# Values estimated by a neural network (not calculations)

Formula & Symmetry & System & Theory & Result \\
\hline
USr2K3S6 & No. 12 & T/K = 300 & ML-r²SCAN+rVV10 & k$_L$ (no isotope scattering) 3.06 W m-1 K-1 \\
Ca3HfO5 & P21/c & temperature: 300 & ML-DFT-r2SCAN & isotope-pure κ$_{ph}$ at room temperature, averaged over directions (BTE, r2SCAN) 3.18 W m-1 K-1 \\
BaSeO$_4$ & P2$_1$/c & at 300 K & ML-DFT-r2SCAN & k$_L$ (no isotope scattering) 1.22 W m-1 K-1 \\
Ga$_2$GeAsP & P1 & at 300 K & ML-DFT-r2SCAN & k$_L$ (no isotope scattering) 28.6 W m-1 K-1 \\
MgLa$_2$O$_4$ & P4$_1$22 & at 300 K & ML-DFT-r2SCAN & k$_L$ (no isotope scattering) 3.4 W m-1 K-1 \\
stannite Cu$_2$CdGeS$_4$ & - & at 300 K & ML-DFT-r2SCAN & k$_L$ (no isotope scattering) 5.1 W m-1 K-1 \\
RbTlO$_2$ & P6$_3$/mmc & - & ML-DFT-r2SCAN & isotope-pure κ$_{ph}$ at room temperature, averaged over directions (BTE, r2SCAN) 3.8 W m-1 K-1 \\
MgZr$_4$Ni$_6$Bi$_2$As$_4$ & I$\bar{4}$2d & at 300 K & ML-DFT-r2SCAN & k$_L$ (no isotope scattering) 5.6 W m-1 K-1 \\
Zn$_{16}$Cd$_{16}$Te$_{24}$Se$_7$S & P1 & - & ML-r²SCAN+rVV10 & isotope-pure κ$_{ph}$ at room temperature, averaged over directions (BTE, r2SCAN) 3.21 W m-1 K-1 \\
Sr$_3$Mg$_2$Se$_5$ & C2/m & at 300 K & ML-r²SCAN+rVV10 & k$_L$ (no isotope scattering) 1.98 W m-1 K-1 \\
Li$_8$SnO$_6$ & P6$_3$cm & at 300 K & ML-DFT-r2SCAN & k$_L$ (no isotope scattering) 5.8 W m-1 K-1 \\
Hg$_2$CdTe$_3$ & Cc & at 300 K & ML-r²SCAN+rVV10 & k$_L$ (no isotope scattering) 0.50 W m-1 K-1 \\
CsK$_2$C$_5$N$_{10}$ & P222$_1$ & at 300 K & ML-DFT-r2SCAN & k$_L$ (no isotope scattering) 0.63 W m-1 K-1 \\
Ba$_2$(CN$_2$)Cl$_2$ & C2/m & at 300 K & ML-DFT-r2SCAN & k$_L$ (no isotope scattering) 3.12 W m-1 K-1 \\
ordered SrThAl$_{1.75}$Ga$_{0.25}$O$_6$ & P$\bar{1}$ & at 300 K & ML-DFT-r2SCAN & k$_L$ (no isotope scattering) 4.0 W m-1 K-1 \\
Sr2NdSbO6 & P21/c & at 300 K & ML-DFT-r2SCAN & k$_L$ (no isotope scattering) 2.63 W m-1 K-1 \\
NaScS$_2$ & R$\bar{3}$m & at 300 K & ML-r²SCAN+rVV10 & k$_L$ (no isotope scattering) 6.3 W m-1 K-1 \\
Rh$_2$(SO$_4$)$_3$ & R$\bar{3}$ & at 300 K & ML-DFT-r2SCAN & k$_L$ (no isotope scattering) 1.61 W m-1 K-1 \\
Ba$_2$Ca$_3$Dy$_3$V$_3$O$_{17}$ & Cmce & temperature: 300 & ML-DFT-r2SCAN & isotope-pure κ$_{ph}$ at room temperature, averaged over directions (BTE, r2SCAN) 1.59 W m-1 K-1 \\
Na$_2$Zn$_3$As$_6$ & P1 & at 300 K & ML-r²SCAN+rVV10 & k$_L$ (no isotope scattering) 1.34 W m-1 K-1 \\
ZnSnO$_2$ & Pna2$_1$ & - & ML-DFT-r2SCAN & isotope-pure κ$_{ph}$ at room temperature, averaged over directions (BTE, r2SCAN) 3.5 W m-1 K-1 \\
ZnSiP$_2$ & I$\bar{4}$ & at 300 K & ML-DFT-r2SCAN & k$_L$ (no isotope scattering) 28.4 W m-1 K-1 \\
spinel HgCr$_2$S$_4$ & - & at 300 K & ML-DFT-r2SCAN & k$_L$ (no isotope scattering) 5.8 W m-1 K-1 \\
BaAl$_2$Ge$_2$O$_8$ & P$\bar{3}$c1 & - & ML-DFT-r2SCAN & isotope-pure κ$_{ph}$ at room temperature, averaged over directions (BTE, r2SCAN) 4.5 W m-1 K-1 \\
Ba$_2$ZnS$_2$F$_2$ & P$\bar{4}$m2 & at 300 K & ML-DFT-r2SCAN & k$_L$ (no isotope scattering) 3.9 W m-1 K-1 \\
Ag8GeS6 & Pmn21 & - & ML-r²SCAN+rVV10 & isotope-pure κ$_{ph}$ at room temperature, averaged over directions (BTE, r2SCAN) 0.291 W m-1 K-1 \\
ZrTi$_2$As$_3$Rh$_3$ & Cm & at 300 K & ML-DFT-r2SCAN & k$_L$ (no isotope scattering) 7.1 W m-1 K-1 \\
ZnSn(SO$_4$)$_2$ & R$\bar{3}$ & at 300 K & ML-DFT-r2SCAN & k$_L$ (no isotope scattering) 1.22 W m-1 K-1 \\
AlNiPAuSe5 & P21/c & at 300 K & ML-r²SCAN+rVV10 & k$_L$ (no isotope scattering) 1.03 W m-1 K-1 \\
Ba$_2$PaAs$_3$ & C2/m & - & ML-DFT-r2SCAN & isotope-pure κ$_{ph}$ at room temperature, averaged over directions (BTE, r2SCAN) 3.4 W m-1 K-1 \\
CaLaFeSiO$_6$ & P$\bar{1}$ & at 300 K & ML-r²SCAN+U & k$_L$ (no isotope scattering) 2.93 W m-1 K-1 \\
K2GeP2Pt3Se10 & Fddd & at 300 K & ML-r²SCAN+rVV10 & k$_L$ (no isotope scattering) 0.68 W m-1 K-1 \\